ML-DFT-r2SCAN predicts that Si and O on each other's sites in CoSiO3 in C2 (charge: 0) has an energy required to interchange two atoms on nearby lattice sites of 10.78 eV.
ML-DFT-r2SCAN gives Al and Ca on each other's sites in Ca3Al2N4 in C2/c (charge: 0) an energy required to interchange two atoms on nearby lattice sites of 3.84 eV.
ML-r2SCAN+rVV10 predicts that Hf and Ti on each other's sites in Hf2TiV6Ge3O24 in P-1 (charge: 0) has an energy required to interchange two atoms on nearby lattice sites of -0.25 eV.
ML-DFT-r2SCAN gives Al and Zn on each other's sites in ZnAl3 in R-3m (charge: 0) an energy required to interchange two atoms on nearby lattice sites of 0.17 eV.
ML-r2SCAN+rVV10 predicts that the (Cs_Rb + Rb_Cs) defect complex in Cs1 Rb1 S1 in Pnma (charge: 0) has an energy required to interchange two atoms on nearby lattice sites of 0.19 eV.
ML-DFT-r2SCAN gives the (Cu_La + La_Cu) defect complex in C1 Cu2 La6 in P2₁/c (charge: 0) an energy required to interchange two atoms on nearby lattice sites of 2.34 eV.
ML-DFT-r2SCAN gives the (Cl_Na + Na_Cl) defect complex in Cl4 Na1 O1 Ta1 in C2 (charge: 0) an energy required to interchange two atoms on nearby lattice sites of 2.74 eV.
ML-DFT-r2SCAN gives Ge and Ir on each other's sites in ScIr2Ge2 in P-3m1 (charge: 0) an energy required to interchange two atoms on nearby lattice sites of 1.96 eV.
ML-DFT-r2SCAN predicts that the (As_Mg + Mg_As) defect complex in Al1 As7 Mg1 V15 in P6₃mc (charge: 0) has an energy required to interchange two atoms on nearby lattice sites of 2.00 eV.
ML-DFT-r2SCAN predicts that Cs and Y on each other's sites in Cs5Y in Cmmm (charge: 0) has an energy required to interchange two atoms on nearby lattice sites of 0.17 eV.
ML-DFT-r2SCAN gives the (S_Sr + Sr_S) defect complex in Cr1 Cu1 O3 S1 Sr2 in P4/nmm (charge: 0) an energy required to interchange two atoms on nearby lattice sites of 7.05 eV.
ML-DFT-r2SCAN predicts that Cd and Zn on each other's sites in CaZn6CdSe8 in C2/c (charge: 0) has an energy required to interchange two atoms on nearby lattice sites of -0.21 eV.
ML-DFT-r2SCAN predicts that Ir and Si on each other's sites in Ho2Ir3Si in P63/mmc (charge: 0) has an energy required to interchange two atoms on nearby lattice sites of 1.91 eV.
ML-DFT-r2SCAN predicts that the (Au_Rh + Rh_Au) defect complex in Au1 Rh6 Ti5 in Immm (charge: 0) has an energy required to interchange two atoms on nearby lattice sites of 0.03 eV.
ML-DFT-r2SCAN predicts that Cu and Ru on each other's sites in SrCu3Ru4O12 in Im-3 (charge: 0) has an energy required to interchange two atoms on nearby lattice sites of 1.49 eV.
ML-DFT-r2SCAN gives Sb and Sc on each other's sites in ScRhSb in F-43m (charge: 0) an energy required to interchange two atoms on nearby lattice sites of 2.64 eV.
ML-DFT-r2SCAN predicts that the (Ge_Sr + Sr_Ge) defect complex in Al3 Ge3 Sr1 in R3̄ (charge: 0) has an energy required to interchange two atoms on nearby lattice sites of 3.23 eV.
ML-DFT-r2SCAN gives the (Co_Mo + Mo_Co) defect complex in Co1 Mo1 Rh6 in P4/mmm (charge: 0) an energy required to interchange two atoms on nearby lattice sites of 0.39 eV.
ML-DFT-r2SCAN predicts that the (Ra_Cd + Cd_Ra) defect complex in As2 Cd1 O7 Ra1 in Immm (charge: 0) has an energy required to interchange two atoms on nearby lattice sites of 2.35 eV.
ML-DFT-r2SCAN gives Pt and Ru on each other's sites in PtRu in Pmma (charge: 0) an energy required to interchange two atoms on nearby lattice sites of 0.17 eV.
ML-DFT-r2SCAN gives the (Al_Au + Au_Al) defect complex in Al1 Au3 in Fm3̄m (charge: 0) an energy required to interchange two atoms on nearby lattice sites of 0.57 eV.
ML-DFT-r2SCAN predicts that Sb and Au on each other's sites in Au3SbTe in R3m (charge: 0) has an energy required to interchange two atoms on nearby lattice sites of 0.73 eV.
ML-DFT-r2SCAN predicts that the (Ge_Ta + Ta_Ge) defect complex in Ge3 Rb1 S9 Ta1 in P6̄c2 (charge: 0) has an energy required to interchange two atoms on nearby lattice sites of 1.42 eV.
ML-DFT-r2SCAN predicts that the (N_O + O_N) defect complex in N3 O1 Ti4 in Pm3̄m (charge: 0) has an energy required to interchange two atoms on nearby lattice sites of -0.38 eV.